Values estimated by a neural network

Ho4RhIn(110) surface [F-43m, #216]
functional: ML-RPBE
adsorption energy of C by RPBE: 1.45 eV

Ca2Pt3As [R-3m], (01-18) surface
functional: an ML model of the study of adsorption in HSE06+D4 (starting from r²SCAN's structures)
adsorption energy of C by HSE06+D4: 2.71 eV

FeNi3B2(110) surface [Fmm2, #42]
functional: an ML model of the study of adsorption in HSE06+D4 (starting from r²SCAN's structures)
adsorption energy of H by HSE06+D4: -0.76 eV

ordered W0.5Mo0.5B(121) surface [Pmc21, #26]
functional: ML-RPBE
adsorption energy of H by RPBE: -0.28 eV

Mn3Au4Zn7(51-2) surface [C2/m, #12]
functional: an ML model of the study of adsorption in HSE06+D4 (starting from r²SCAN's structures)
adsorption energy of H by HSE06+D4: -0.20 eV

MnCo2Ga3 [Cmmm], (131) surface
functional: an ML model of the study of adsorption in HSE06 (starting from r²SCAN's structures)
adsorption energy of H by HSE06: -0.45 eV

CaCo2Sn3(100) surface [Cmcm, #63]
functional: ML-RPBE
adsorption energy of S by RPBE: -1.93 eV

KPd2Ga4(101) surface [Pnma, #62]
functional: ML-RPBE
adsorption energy of CO by RPBE: -0.53 eV

La5CTe4(110) surface [I4, #79]
functional: ML-DFT (r2SCAN)
adsorption energy of F by r2SCAN: -2.72 eV

Nb5Tc4Ir(001) surface [P4/mmm, #123]
functional: ML-DFT (r2SCAN)
adsorption energy of H2O by r2SCAN: -0.70 eV

Ni3CoTe8(20-1) surface [C2/m, #12]
functional: an ML model of the study of adsorption in HSE06+D4 (starting from r²SCAN+rVV10's structures)
adsorption energy of H by HSE06+D4: 0.26 eV

V7Al45(20-1) surface [C2/m, #12]
functional: ML-DFT (r2SCAN)
adsorption energy of H by r2SCAN: -0.58 eV